README: all listed values are machine-learned estimates of what the stated method would give and should not be cited as calculations or measurements. Some random noise has been added.

When an extra Cl atom between lattice sites attached to a vacancy with one Mg on neighbouring lattice sites in Si (Fd-3m) is treated with estimated HSE06, the attachment energy (one extra neutral interstitial joining a neutral cluster, positive if bound) is 3.67 eV.
The estimated HSE06 result for the capture energy (drop in energy on adding one neutral interstitial to the neutral cluster) of the defect in Ge made by adding an extra Ru atom between lattice sites to a single P3V defect is about 3.8 eV.
What does estimated HSE06 give for the binding energy (energy released when two neutral defects form a neutral pair) of the Zr interstitial adjacent to an extra Cl atom between lattice sites in Si (Fd-3m)? 1.0 eV.
The value we adopt for the estimated HSE06 defect-pair binding energy (all species neutral, positive for attraction) of substitutional Ba on the Ge site directly beside one Sc atom in place of a host Ge atom in SiGe is about 1.8 eV.
